Neural-network predictions.

compound; space group; case; method; remark; result
ScAlCr2Cd2O8; Imma; -; ML-r2SCAN+U; -; Debye temperature 519 K
Zr6AlFe5; Immm; -; ML-DFT-r2SCAN; -; magnon energy bandwidth 416 meV
LaCrSeO6; Cm; -; ML-r2SCAN+U; -; vibrational free energy F_vib at T = 600 K -33 meV atom⁻¹
Te3Mo8WO24; C2; -; ML-DFT-r2SCAN; -; magnitude of the hydrostatic piezoelectric coefficient d_h 11.28 pC/N
ScAuZn3; Imm2; -; ML-DFT-r2SCAN; -; S-wave velocity V_S 1.95 km/s
Ga3O3(PO4); R3m; Sn substituting for Ga; ML-DFT-HSE06; further charges may be stable; (+1/0) CTL below the CBM 0.47 eV
BaZrN2; Cmce; -; ML-DFT-r2SCAN; -; intensity of the strongest IR band 1729 km/mol
InAs(100)/Ru2P interface; -; -; ML-r2SCAN with HSE06 band edges; this method failed a lab check; Schottky barrier to the valence band 0.58 eV